Estimated by a model fitted to DFT

TaN(11$\bar{2}$0) [P$\bar{6}$m2] covered by β-Mo$_2$N(101)
functional: estimated r2SCAN+rVV10
separation work: 4.53 J/m2

GaSe(0001) [P6$_3$/mmc] covered by hexagonal Zr(10$\bar{1}$1)
functional: estimated r2SCAN+rVV10
remark: this method failed a lab check: work of separation
separation work: 1.64 J/m2

chalcopyrite AgAlTe$_2$(101) covered by orthorhombic Pt$_2$Ge$_3$(100)
functional: estimated r2SCAN+rVV10
remark: this method failed a lab check: work of separation
separation work: 1.25 J/m2

orthorhombic ZrTe$_5$(010) covered by orthorhombic ScSi(010)
functional: estimated r2SCAN+rVV10
separation work: 1.06 J/m2

P63/m Nb3S4(10-10) on Fd-3m MgCu2(110)
functional: estimated r2SCAN+rVV10
separation work: 1.8 J/m2

InSe(0001) [P6$_3$/mmc] covered by orthorhombic HfTe$_5$(010)
functional: estimated r2SCAN+rVV10
remark: this method failed a lab check: work of separation
separation work: 0.2 J/m2

trigonal La$_2$O$_3$(0001) covered by tetragonal Ti$_2$N(110)
functional: estimated r2SCAN+rVV10
remark: this method failed a lab check: work of separation
separation work: 2.1 J/m2

AgMg(110) on Li2SiO3(100) (lithium metasilicate structure)
functional: estimated r2SCAN+rVV10
remark: this method failed a lab check: a work of adhesion's change between two substrates
ideal work of separation (W$_{sep}$): 0.45 J/m2

hexagonal AuSn(0001) covered by rhombohedral MoB$_2$(10$\bar{1}$4)
functional: estimated r2SCAN+rVV10
separation work: 2.21 J/m2

orthorhombic RuB$_2$(110) covered by cubic BaNbO$_3$(100)
functional: estimated r2SCAN+rVV10
separation work: 2.1 J/m2

orthorhombic Ba$_2$ZnSb$_2$(010) covered by fcc Co(100)
functional: estimated r2SCAN+rVV10
remark: this method failed a lab check: work of separation
separation work: 1.53 J/m2

trigonal SnSe$_2$(0001) covered by tetragonal SnO$_2$(100)
functional: estimated r2SCAN+rVV10
separation work: 0.29 J/m2